Estimates, from a fitted model

For each compound: ML-estimated shear modulus [GPa]; ML-estimated Young's modulus [GPa]
V2CO = 124 306
TaAlB = 138 341
VGa(PbO3)2 = 27.7 72
Ni5Al3 = 75 204
CdTiNi2Sb2 = 46.3 121
CoBeRu = 103 272
BaZr2O2 = 59 148
TeMo2 = 37.1 98
Y0.99Ca0.01CrO3 = 107 260
cubic NbV2 (Fd-3m) = 40.6 109
cubic NGe0.95Si0.05 (P-43n) = 81 193
H0.97Ge0.03 = 1.59 3.89
triclinic NiAuF5 (P-1) = 20.3 49.8
TiMnNb = 58 158
Sr(HO)2 = 19.6 48.4
ErFe10Ti2 = 72 186
OMoV = 103 268
Hg3Sb0.995Bi0.995Te0.008Se0.002 = 11.1 30.8
Nb2Os = 115 304
Cu2SiO4 = 54 143